Surrogate-model predictions

surrogate r2SCAN+rVV10 run on Co2Si-type Ni2Ge(100)/orthorhombic Ta3S2(010) interface finished: work of separation = 1.04 J/m²
surrogate r2SCAN+rVV10 run on tetragonal Ba2Nb5O9(001)/hexagonal PtSb(10-10) interface finished: work of separation = 1.18 J/m²
surrogate r2SCAN+rVV10 run on Fm-3m CoSi2(111) on P6/mmm Li3N(11-20) (remark: this method failed a lab check: work of separation) finished: work of separation = 2.93 J/m²
surrogate r2SCAN+rVV10 run on monoclinic NbSb2(10-1)/A15 W(110) interface finished: work of separation = 2.71 J/m²
surrogate r2SCAN+rVV10 run on tetragonal PtS(100)/rhombohedral RbLuS2(0001) interface finished: work of separation = 0.67 J/m²
surrogate r2SCAN+rVV10 run on tetragonal RbAlF4(111)/K2NiF4-type Ba2ZrS4(001) interface finished: work of separation = 0.46 J/m²
surrogate r2SCAN+rVV10 run on F-43m LiZnP(110) on F-43m VFeSb(100) finished: work of separation = 1.59 J/m²
surrogate r2SCAN+rVV10 run on CuPd(110) on top of YPO4(100) (zircon structure) (remark: this method failed a lab check: a work of adhesion's change between two substrates) finished: work of separation = 0.85 J/m²
surrogate r2SCAN+rVV10 run on Pd(111) on top of GaPO4(01−12) (berlinite structure) (remark: this method failed a lab check: a work of adhesion's change between two substrates) finished: work of separation = 1.01 J/m²
surrogate r2SCAN+rVV10 run on P63/mmc Ti2InN(0001) on Pnma BaSi2O5(100) (remark: this method failed a lab check: work of separation) finished: work of separation = 0.38 J/m²
surrogate r2SCAN+rVV10 run on tetragonal HfSiS(001)/cubic LaNi2(100) interface finished: work of separation = 1.89 J/m²
surrogate r2SCAN+rVV10 run on C49 HfGe2(021)/rhombohedral NaN3(11-20) interface (remark: this method failed a lab check: work of separation) finished: work of separation = 0.4 J/m²
surrogate r2SCAN+rVV10 run on orthorhombic YGe(001)/tetragonal Si3Ge(210) [diamond structure (310)] interface (remark: this method failed a lab check: work of separation) finished: work of separation = 2.02 J/m²
surrogate r2SCAN+rVV10 run on cubic VH2(110)/H-phase Ti2AlN(0001) interface finished: work of separation = 3.92 J/m²
surrogate r2SCAN+rVV10 run on trigonal CaMg2Bi2(0001)/rhombohedral AlF3(0001) interface finished: work of separation = 1.06 J/m²
surrogate r2SCAN+rVV10 run on orthorhombic CuSe2(101)/B3 AlSb(110) interface (remark: this method failed a lab check: work of separation) finished: work of separation = 0.94 J/m²